Surrogate-model predictions

Compound	Method	Work of separation [J/m²]
CrSBr(001) (Pmmn)/SnO$_2$(110) (P4$_2$/mnm) interface	ML-estimated r2SCAN+rVV10	0.26